Rough figures, taken from calculations and perturbed at random.

Q: What is the approximate r²SCAN+rVV10 unrelaxed work of adhesion for ML WSSe (Se side down) on an IrO2 (110) electrode? A: 0.63 J m-2.
Question: For SbW on amorphous HfO2 (remark: a learned potential made the glass), what is the unrelaxed W_sep in approximate DFT (r2SCAN)? Answer: 0.16 J m-2.
For reference, the approximate r²SCAN+rVV10 unrelaxed work of adhesion for ML GeS on a CuZn (110) electrode is 0.94 J m-2.
With approximate DFT (r2SCAN), the unrelaxed W_sep for a crystalline Ni3W/a-ZrO2 stack, with 2 O/nm² at the interface (remark: a learned potential made the glass) is 2.8 J m-2.
Evaluating the unrelaxed W_sep for a largely disordered LaMo/a-Al2O3 stack, with 7 O/nm² at the interface (remark: a learned potential made the glass) with approximate DFT (r2SCAN) gives about 2.70 J m-2.
Approximate DFT (r2SCAN) puts the unrelaxed W_sep for a crystalline Hf3VC4/a-ZrO2 stack (remark: a learned potential made the glass) at about 2.2 J m-2.
System: a crystalline W3MoC4/a-HfO2 stack, with 2 O/nm² at the interface (remark: a learned potential made the glass); functional: approximate DFT (r2SCAN); unrelaxed W_sep: about 2.74 J m-2.
Question: For RhSc on amorphous ZrO2 (remark: a learned potential made the glass), what is the unrelaxed W_sep in approximate DFT (r2SCAN)? Answer: about 3.3 J m-2.
The entry for a crystalline Pt3Nb/a-ZrO2 stack, with 4.5 O/nm² at the interface (remark: a learned potential made the glass) records the approximate DFT (r2SCAN) unrelaxed W_sep as about 3.26 J m-2.
The unrelaxed W_sep that approximate DFT (r2SCAN) assigns to a Ni3Bi/a-ZrO2 stack (remark: a learned potential made the glass) is about 0.6 J m-2.
The approximate r²SCAN+rVV10 functional places the unrelaxed work of adhesion for monolayer WSi2N4 on Bi(0001) at 0.2 J m-2.
The approximate DFT (r2SCAN) prediction for the unrelaxed W_sep of largely disordered Pb3Ru on amorphous HfSiO4 with 2 O/nm² between them (remark: a learned potential made the glass) is 0.79 J m-2.
With the approximate r²SCAN+rVV10 functional, the unrelaxed work of adhesion for monolayer SnS on Pt(111) (remark: the sheet didn't stay whole) works out to about 1.47 J m-2.
